ML estimates

According to ML-r²SCAN, the (001) surface of Zn2TiO4 (Pnma) has a surface energy σ of 0.79 J/m^2.

At the ML-r2SCAN+U level, B7 K1 O18 Sb1 U2 (P2_1/c, monoclinic) shows a shear modulus of elasticity of 30.7 GPa.

At the ML-r²SCAN level, Al2 Ca2 F1 N2 Na1 (Cmcm, orthorhombic) shows a formation enthalpy of -1.50 eV/atom.

At the ML-r²SCAN level, N5 Nb1 W1 Zr1 (Pm, monoclinic) shows a hole effective mass of 1.06 m_0.

At the ML-HSE level, a (110)-oriented surface of Sn(CO3)2 (tin(IV) carbonate) (Pa-3, cubic) (from the bulk band edges) shows a VBM depth below vacuum of 10.40 eV.

According to an ML model of the study of a defect (r2SCAN, against HSE06's band edges), an interstitial O atom in ordered In0.5Al0.5P (P-4m2, tetragonal) (remark: further charges may be stable) has a defect formation energy E_f (EF at midgap, most favorable chemical potentials) of 2.41 eV.

According to ML-r²SCAN, the Cs16 O16 Pt1 Sn7(011) surface (Ibam, orthorhombic) has a surface energy σ of 0.24 J/m^2.

At the ML-HSE level, a neutral Se vacancy in Mg2Zn3Se5 (I-4m2) (Se-rich) shows an E_form of 3.94 eV.

According to ML-r2SCAN with HSE06 band edges, the interface between ZrIr2 and InAlAs2(110) (remark: this method failed a lab check) has a φBn of 0.39 eV.

At the ML-r2SCAN with HSE06's shift level, Ag-Sb-Te-Ge glass (35 at.% Sb, 13 at.% Te and 7 at.% Ge, balance Ag) (remark: a learned potential made the glass; this method failed a lab check) shows a predicted Tauc gap of 0.55 eV.

According to an ML model of a dielectric-dependent hybrid + spin-orbit coupling, PbHf0.25Sn0.75O3/BaSn0.5Ge0.5O3 on GdScO3(001) (remark: this method failed a lab check) has a valence-band offset (PbHf0.25Sn0.75O3 minus BaSn0.5Ge0.5O3) of 0.79 eV.

At the ML-r2SCAN0 level, Ba35ZnTe36 (P3m1) shows an ε∞ of 5.06.